{"compound": "Be₃Hf/a-HfO₂ interface, with 4.5 O/nm² at the interface", "method": "ML-r²SCAN", "remark": "a learned potential made the glass; this method failed a lab check", "effective gate work function φm,eff [eV]": 3.6}
{"compound": "Co2 In1 Y6", "space_group": "No. 71", "method": "ML-r²SCAN", "resistivity ρ at 300 K [μΩ cm]": 167}
{"compound": "bilayer NbI₂", "method": "ML-r2SCAN+rVV10", "remark": "this method failed a lab check", "work of adhesion (Wad) [J/m2]": 0.24}
{"compound": "Cr1 O4 Pb2", "space_group": "No. 189", "method": "ML-r2SCAN+U", "conduction-band effective mass [m_e]": 1.7}
{"compound": "Si15As11", "space_group": "P2/m", "system": "(010) surface, from the bulk band edges", "method": "ML-r2SCAN+rVV10", "ionization energy [eV]": 5.2}
{"compound": "As1 Ni1 O6 V1", "space_group": "No. 163", "method": "ML-r2SCAN+U", "conduction-band effective mass [m_e]": 1.5}
{"compound": "NbB/c-BN(001) contact", "method": "ML-r²SCAN", "γ_int [J/m2]": 4.5}
{"compound": "RuAl(110) deposited on Sc₂O₃(110)", "method": "ML-r2SCAN+rVV10", "remark": "this method failed a lab check", "separation work [J/m2]": 1.4}
{"compound": "Lu2 O11 Sn4", "space_group": "No. 15", "system": "point defect Lu_Sn", "method": "ML-HSE06", "remark": "further charges may be stable", "(0/−) thermodynamic transition level above the valence band edge [eV]": 0.9}
{"compound": "orthorhombic AlGaN₂(010) [wurtzite (10-10)] covered by hexagonal Zr(10-11)", "method": "ML-r2SCAN+rVV10 with HSE06 band edges", "remark": "this method failed a lab check", "n-type SBH [eV]": 1.7}
{"compound": "amorphous SiO2/HfO2 with an oxide layer of 75% Ti and 25% Cs", "method": "ML-r²SCAN", "remark": "a learned potential made the glass; this method failed a lab check; the HfO2 is largely crystalline", "threshold voltage shift ΔVth [V]": -0.65}
{"compound": "Ge3 O8", "space_group": "No. 147", "method": "ML-r2SCAN+U", "predicted energy band gap [eV]": 2.5}
{"compound": "C₂₄H₄₀N₂Te₁₂", "space_group": "No. 2", "method": "ML-r2SCAN+rVV10", "conduction-band effective mass [m_e]": 1.3}
{"compound": "ordered Ga₁.₅Al₀.₅O₃", "space_group": "No. 2", "system": "point defect Mg_Ga", "method": "ML-r2SCAN with HSE06 band edges", "remark": "further charges may be stable", "(0/−) thermodynamic transition level above the valence band edge [eV]": 1.3}
{"compound": "glassy Si₀.₉₄Sc₀.₀₆O₁.₁₅N₀.₅₄", "method": "ML-r²SCAN", "remark": "a learned potential made the glass", "formation energy per atom [eV atom⁻¹]": -2.3}
{"compound": "Al7 Hf6 Ni16", "space_group": "No. 139", "method": "ML-r²SCAN", "compression modulus [GPa]": 176}
{"compound": "Os3Ir on amorphous HfSiO4 with 2 O/nm² between them", "method": "ML-r²SCAN", "remark": "a learned potential made the glass; this method failed a lab check", "effective gate work function φm,eff [eV]": 5.1}
{"compound": "GdAl2Zn", "space_group": "P63/mmc", "system": "(10-10) surface", "method": "ML-r²SCAN", "E_surf [J/m2]": 1.2}
{"compound": "Cu with Rh in solid solution (650 K)", "method": "ML-r²SCAN", "grain boundary segregation free energy [eV]": -0.1}
{"compound": "glassy C₅₁B₄₉ (ρ = 1.772 g/cm³)", "method": "ML-r2SCAN+rVV10", "remark": "a learned potential made the glass", "Young modulus [GPa]": 167}
{"compound": "cubic AlP(110) grown on rhombohedral SnSb₂Te₄(0001), lattice match 2", "method": "ML-r2SCAN+rVV10", "remark": "this method failed a lab check", "ideal work of separation (W_sep) [J/m2]": 0.3}
{"compound": "Ag(001) deposited on Al-terminated LiAlO₂(101)", "method": "ML-r2SCAN+rVV10 with HSE06 band edges", "n-type SBH [eV]": 3.3}
{"compound": "TlVP2S7", "space_group": "C2", "method": "ML-HSE06", "predicted energy band gap [eV]": 2.1}
{"compound": "Mn4VSe5", "space_group": "I-4", "system": "Al on V's site", "method": "ML-r2SCAN+rVV10 with HSE06 band edges", "remark": "further charges may be stable", "(+/0) thermodynamic transition level above the valence band edge [eV]": 0.4}